Crystal & Symmetry & Case & Functional & Remark & Result \\
\hline
Cd$_{2}$SSe & I$\bar{4}$2d, no. 122 & interstitial hydrogen atom, in the growth limit that most favours this defect & ML-r2SCAN+rVV10 with HSE06 band edges & further charges may be stable & formation energy with Fermi level in mid gap 1.20 eV \\
Cs$_{2}$PdSi$_{5}$Se$_{4}$S$_{8}$ & I4/mcm, no. 140 & fluorine incorporated on the sulfur sublattice & an ML model of the study of a defect (r2SCAN, against HSE06's band edges) & further charges may be stable & defect's formation energy in mid-gap, under the growth that favours it 1.58 eV \\
As$_{2}$Te$_{3}$ & P2$_{1}$/c, no. 14 & bromine incorporated on the tellurium sublattice, in the growth limit that most favours this defect & ML-r2SCAN+rVV10 with HSE06 band edges & further charges may be stable & formation energy with Fermi level in mid gap 1.00 eV \\
Hg$_{2}$(SO$_{4}$)F$_{2}$ & C2/c, no. 15 & fluorine interstitial, in the growth limit that most favours this defect & ML-r2SCAN with HSE06 band edges & further charges may be stable & formation energy with Fermi level in mid gap 1.44 eV \\
MgCd$_{3}$Te$_{4}$ & P$\bar{4}$3m, no. 215 & interstitial iron atom & an ML model of the study of a defect (r2SCAN+rVV10, against HSE06's band edges) & further charges may be stable & defect's formation energy in mid-gap, under the growth that favours it 1.98 eV \\
RhSbS & P2$_{1}$3, no. 198 & phosphorus incorporated on the sulfur sublattice, in the growth limit that most favours this defect & ML-r2SCAN+rVV10 with HSE06 band edges & further charges may be stable & formation energy with Fermi level in mid gap 0.76 eV \\
Y$_{11}$RhF$_{36}$ & P1, no. 1 & strontium incorporated on the yttrium sublattice, in the growth limit that most favours this defect & ML-r2SCAN with HSE06 band edges & further charges may be stable & formation energy with Fermi level in mid gap 0.14 eV \\
MgZnO$_{2}$ & Pmc2$_{1}$, no. 26 & gadolinium incorporated on the zinc sublattice, in the growth limit that most favours this defect & ML-r2SCAN with HSE06 band edges & further charges may be stable & formation energy with Fermi level in mid gap -0.12 eV \\
PdSe & P4$_{2}$/mbc, no. 135 & arsenic incorporated on the selenium sublattice, in the growth limit that most favours this defect & ML-r2SCAN with HSE06 band edges & further charges may be stable & formation energy with Fermi level in mid gap 0.84 eV \\
BiAlNi$_{2}$Ti$_{2}$ & I$\bar{4}$2d & Te-on-Bi substitution, at the chemical potential limit most favorable to the defect & ML-r2SCAN with HSE06 band edges & further charges may be stable & formation energy with Fermi level in mid gap -0.02 eV \\
BeInPSe & R3m, no. 160 & phosphorus vacancy defect, in the growth limit that most favours this defect & ML-r2SCAN+rVV10 with HSE06 band edges & further charges may be stable & formation energy with Fermi level in mid gap 1.67 eV \\
CdZn$_{2}$BeTe$_{4}$ & I$\bar{4}$, no. 82 & interstitial chlorine atom & an ML model of the study of a defect (r2SCAN+rVV10, against HSE06's band edges) & further charges may be stable & defect's formation energy in mid-gap, under the growth that favours it 2.31 eV \\